Q: What does ML-DFT-r2SCAN give for Ca3U2ZnGa6O19 (P-1, #2) (remark: without LO-TO splitting)?
A: The highest phonon wavenumber at q = 0 (without LO–TO splitting) is 821 1/cm.

Q: What does ML-r²SCAN+rVV10 give for a film of Pt(111) (Fm-3m) on C(110) (Fd-3m) (remark: this method failed a lab check)?
A: The separation work is 4.7 J/m^2.

Q: What does ML-DFT-r2SCAN give for Ta4FeIr5 (P4/mmm, #123)?
A: The incompressibility is 289 GPa.

Q: What does ML-DFT-HSE06 give for ZrOF2 (P4/mmm, #123)?
A: The estimated energy band gap is 5.4 eV.

Q: What does ML-DFT-r2SCAN give for Zn2InTaN4 (P222, #16)?
A: The hole effective mass mh* is 1.4 mₑ.

Task: estimate the ML-DFT-r2SCAN result for Ba2Al2Fe5Ge (Immm).
Answer: heat of formation 0.0 eV per atom

Q: What does ML-DFT-r2SCAN give for the (01-1) surface of Ni7PdGe8 (P-1)?
A: The surface energy per unit area is 1.4 J/m^2.

Q: What does ML-HSE06+SOC give for In0.4375Ga0.5625As/GaAs on Ge(110) (remark: this method failed a lab check)?
A: The conduction-band offset (GaAs minus In0.4375Ga0.5625As) is 0.3 eV.

Task: estimate the ML-HSE06+D3 result for Ni4PdGaAl4 (R3m, #160).
Answer: estimated energy band gap 0.0 eV

Task: estimate the ML-r²SCAN+rVV10 result for ordered YAl2.25Ga0.75N4 (P-43m, #215).
Answer: shear modulus of elasticity 87 GPa

Task: estimate the ML-DFT-r2SCAN result for a Ni3AsSe(010) slab (Pmc2_1, #26).
Answer: surface energy per unit area 0.6 J/m^2

Task: estimate the ML-DFT-r2SCAN result for CaY2TiO6 (R3, #146).
Answer: optical dielectric constant 4.2